Estimates, from a fitted model

# ML-estimated refractive index; ML-estimated formation enthalpy [eV/atom]; ML-estimated highest phonon frequency ω_max [cm⁻¹]; ML-estimated bandgap [eV]
Cs₂PdC₄N₄ (P2₁/c) = 1.6 -0.13 2360 3.82
Rb₄Ba₈PtS₆O₃₀ = 1.7 -2.40 1208 3.14
K2Cu2Br12S3 (P213) = 2.1 -0.65 393 2.11
NdGdS2O = 2.5 -2.90 455 2.58
HoSe₀.₉₈S₀.₀₂F = 2.3 -3.14 367 2.80
Ca₀.₁₆Sm₁.₈₄CoO₄ = 2.2 -3.04 667 2.84
ErP₃O₉ (I4̄3d) = 1.6 -2.85 1285 7.76
In₄GeSe₇ = 2.9 -0.56 260 1.70
Rb₂SnBr₅.₈₁Cl₀.₁₉ = 1.8 -1.46 231 2.88
Tl0.9Cs0.1InS2 = 2.7 -0.67 308 2.32
CaIn₂MoO₆ = 2.2 -2.22 722 1.66
Ge₃(SbO₃)₄ = 2.0 -1.70 857 4.14
sodium tetrathiotantalate (Na₃TaS₄) = 2.1 -1.32 423 3.08
Zn₆GeTe₁₀ = 3.1 -0.41 224 0.99
K₂Sr₂(TeO₄)₃ (P2₁3) = 1.8 -1.90 808 3.33
Ca₄MgGa₄Si₂O₁₅ = 1.7 -2.96 978 5.69
DyInO3 = 2.0 -2.92 623 3.65
cesium magnesium fluoride (CsMgF₃) = 1.5 -3.56 460 10.45
AsPH4O3 = 1.7 -1.05 2784 4.98
BeCd₂Se₃ = 2.5 -0.75 497 2.52
Sm₂Ge₀.₀₄Sn₁.₉₆S₇ = 2.9 -1.38 354 1.65
MnB2Cu2O6 = 2.0 -1.89 1309 2.28
Cs0.41Mg0.86V1.59F6 (Fd-3m) = 1.5 -3.40 578 4.30
CsAlS₂ = 1.9 -1.60 519 4.70
SrBr2O7H2 (C2/c) = 1.7 -0.84 1576 5.16
BNaNiO₃ = 1.7 -2.10 1303 3.69
Ba₄TiO₄S₂ = 2.1 -2.94 667 2.93
Cs₂NiCl₄ = 1.6 -1.76 340 3.13
Ba₀.₈₇₂Ca₀.₉₈₃Sr₀.₁₄₇Cl₀.₂C₁.₈O₆ = 1.7 -2.48 1573 6.11
NiPd₂O₄F₂ = 2.5 -0.99 689 1.42
Na₃FeC₂ClO₆ = 1.6 -1.83 1546 3.18
Cs2NaPrCl6 = 1.6 -2.49 262 6.68